# Estimates from a network trained on simulations for possibly hypothetical materials

formula, space group, case, functional, remark, result
La2Dy2Mg2InAl, P-4m2, -, ML-DFT-r2SCAN, -, plasma frequency 2.72 eV
MgPO3, P21/c, at 300 K, ML-DFT-r2SCAN, -, isotopically pure lattice thermal conductivity 8.2 W/(m K)
FeIr2Zn9, R-3m, -, ML-DFT-r2SCAN, -, estimated band gap 0.00 eV
Gd2CuGe4, Cmcm, (010) surface, ML-DFT (LDA), -, work function 4.31 eV
amorphous Sb29In21Te39S11, -, -, ML-r2SCAN+rVV10, a learned potential made the glass, Young's modulus 26.1 GPa
Sm2Si2O7, Cm, -, ML-DFT-HSE06, 4f levels left out, estimated band gap 6.38 eV
PbTiO3/NaNbO3 heterojunction (substrate: LSAT(001)), -, -, an ML model of a dielectric-dependent hybrid + SOC, this method failed a lab check, hole barrier from the first layer into the second 1.46 eV
Ba0.5Pb0.5HfO3/PbTiO3 on Sr0.5Pb0.5SnO3(001), -, -, an ML model of a dielectric-dependent hybrid + SOC, this method failed a lab check, hole barrier from the first layer into the second -0.52 eV